# Learned estimates of DFT results for known or invented materials (not first-principles results)

an ML model of a dielectric-dependent hybrid+SOC run on β-Al0.75Ga1.25O3/β-Al1.5Ga0.5O3 on β-Ga2O3(−201) (remark: this method failed a lab check) finished: electron barrier from the first layer into the second = 0.63 eV